At the ML-DFT (r2SCAN) level, Mg$_{2}$ZrCu [P4mm, tetragonal] shows a ρλ of 13 ×10⁻¹⁶ Ω m².

According to ML-DFT (r2SCAN), ZrPtP2Zn [I4mm] has a ρλ of 26 ×10⁻¹⁶ Ω m².

At the ML-DFT (r2SCAN) level, TiNi$_{5}$Ga [P4/mmm, tetragonal] shows a ρλ of 16 ×10⁻¹⁶ Ω m².

At the ML-DFT (r2SCAN) level, BaAu$_{5}$Al$_{2}$ [Immm, orthorhombic] shows a ρλ of 16 ×10⁻¹⁶ Ω m².

At the ML-DFT (r2SCAN) level, Ti$_{3}$Zn$_{2}$Co$_{2}$NiAu [P4mm, tetragonal] shows a ρλ of 21 ×10⁻¹⁶ Ω m².

According to ML-DFT (r2SCAN), Sr$_{5}$In$_{9}$ [R$\bar{3}$m, rhombohedral] has a ρλ of 30 ×10⁻¹⁶ Ω m².

According to ML-DFT (r2SCAN), MnAl$_{3}$Zn$_{6}$Pd$_{2}$Rh$_{5}$ [P3m1, trigonal] has a ρλ of 20 ×10⁻¹⁶ Ω m².

At the ML-r2SCAN+rVV10 level, Sb$_{11}$Se$_{18}$ [P1, triclinic] shows a ρλ of 120 ×10⁻¹⁶ Ω m².

At the ML-DFT (r2SCAN) level, Mg$_{5}$RhIn$_{4}$ [P4/mmm, tetragonal] shows a ρλ of 11 ×10⁻¹⁶ Ω m².

At the ML-DFT (r2SCAN) level, Ba2Mg3Ge2PAu4 [Amm2] shows a ρλ of 27 ×10⁻¹⁶ Ω m².

According to ML-DFT (r2SCAN), Sc2TaAlC2 [P63/mmc] has a ρλ of 19 ×10⁻¹⁶ Ω m².

At the ML-r2SCAN+rVV10 level, Sc$_{2}$SnTe [R$\bar{3}$m, rhombohedral] shows a ρλ of 45 ×10⁻¹⁶ Ω m².

At the ML-DFT (r2SCAN) level, LaScCo$_{4}$B$_{4}$ [P4/mmm, tetragonal] shows a ρλ of 17 ×10⁻¹⁶ Ω m².

According to ML-DFT (r2SCAN), Se$_{5}$Cu$_{4}$In [P4/mmm, tetragonal] has a ρλ of 19 ×10⁻¹⁶ Ω m².

According to ML-DFT (r2SCAN), SrCa$_{2}$Rh$_{4}$ [Immm, orthorhombic] has a ρλ of 18 ×10⁻¹⁶ Ω m².

According to ML-DFT (r2SCAN), Pt$_{2}$ZrY [P6$_{3}$/mmc, hexagonal] has a ρλ of 16 ×10⁻¹⁶ Ω m².